Throughout this document, values are a machine-learned model's estimates of what the named functional would produce, not calculations or measurements. Some random noise has been added.

With ML-predicted HSE06, the binding energy (drop in energy from two distant neutral defects to one neutral pair) for one Nb atom in an interstitial position and Pd at an interstitial site in adjacent positions in the wurtzite GaN lattice is 3.0 eV.
The ML-predicted HSE06 interstitial detachment energy (cost of moving the added interstitial far from the cluster, all species neutral) for the vacancy-dopant cluster N4V in germanium after capturing an extra H atom between lattice sites is 2.6 eV.
Next is a film of Ag(001) on Ti-ended Ti5Si3(0001) (Mn5Si3 structure) with C at a coverage of 0.83 ML at the interface (remark: not checked against measurements), where ML-predicted r2SCAN puts the relaxed work of adhesion at 1.03 J/m2.
Result for the Mg-on-Si substitution located at the Si(001)/NbPtSi boundary (remark: an idealized interface), ML-predicted r2SCAN level, interfacial segregation energy (energy at the preferred interface site, taking the semiconductor interior as zero): about -3.01 eV.
